Machine-learning estimates:

ML-r2SCAN predicts that LiBaInS3 [Cmcm] (temperature: 300) has an isotropic average of the lattice thermal conductivity tensor at 300 K without isotopic disorder (phonon Boltzmann equation, r2SCAN meta-GGA) of 1.6 W/m·K. ML-r2SCAN gives SrGa₄O₇ [Pnma, No. 62] an isotropic average of the lattice thermal conductivity tensor at 300 K without isotopic disorder (phonon Boltzmann equation, r2SCAN meta-GGA) of 1.5 W/m·K. ML-r2SCAN gives MgMnB₄Se₈ [R3m, No. 160] (at 300 K) a κ_lat without phonon-isotope scattering of 5 W/m·K. ML-r²SCAN+rVV10 predicts that InGa2N3 [Cmc21] has an isotropic average of the lattice thermal conductivity tensor at 300 K without isotopic disorder (phonon Boltzmann equation, r2SCAN meta-GGA) of 74 W/m·K. ML-r2SCAN gives La₂HfO₅ [Pnma, No. 62] (temperature: 300) an isotropic average of the lattice thermal conductivity tensor at 300 K without isotopic disorder (phonon Boltzmann equation, r2SCAN meta-GGA) of 4 W/m·K. ML-r2SCAN gives Lu2Ga4O9 [P63/mcm] (temperature: 300) an isotropic average of the lattice thermal conductivity tensor at 300 K without isotopic disorder (phonon Boltzmann equation, r2SCAN meta-GGA) of 7 W/m·K. ML-r²SCAN+U gives UNb₃O₁₀ [Fddd, No. 70] (at 300 K) a κ_lat without phonon-isotope scattering of 5 W/m·K. ML-r²SCAN+rVV10 predicts that La₄Mg₂SnPbS₁₂ [Cmc2₁, No. 36] (at 300 K) has a κ_lat without phonon-isotope scattering of 1.4 W/m·K. ML-r²SCAN+rVV10 gives Cd₂PCl [R3̄m, No. 166] an isotropic average of the lattice thermal conductivity tensor at 300 K without isotopic disorder (phonon Boltzmann equation, r2SCAN meta-GGA) of 1.2 W/m·K. ML-r2SCAN predicts that Ca₅O₄S [R3̄m, No. 166] (at 300 K) has a κ_lat without phonon-isotope scattering of 10 W/m·K. ML-r²SCAN+rVV10 gives Cu₂HgSiTe₄ [P1̄, No. 2] (temperature: 300) an isotropic average of the lattice thermal conductivity tensor at 300 K without isotopic disorder (phonon Boltzmann equation, r2SCAN meta-GGA) of 1.3 W/m·K. ML-r²SCAN+rVV10 gives AlSiAsSe [P3m1, No. 156] (at 300 K) a κ_lat without phonon-isotope scattering of 34 W/m·K. ML-r2SCAN predicts that Be2SSiN4 [Pc] has an isotropic average of the lattice thermal conductivity tensor at 300 K without isotopic disorder (phonon Boltzmann equation, r2SCAN meta-GGA) of 108 W/m·K. ML-r²SCAN+U gives LaAl₂O₅ [Pbam, No. 55] (at 300 K) a κ_lat without phonon-isotope scattering of 8 W/m·K. ML-r2SCAN gives Zn₂Po₂GeO₈ [P2₁, No. 4] (at 300 K) a κ_lat without phonon-isotope scattering of 1.9 W/m·K. ML-r²SCAN+rVV10 predicts that TcBr₄ [Pbca, No. 61] (at 300 K) has a κ_lat without phonon-isotope scattering of 0.8 W/m·K.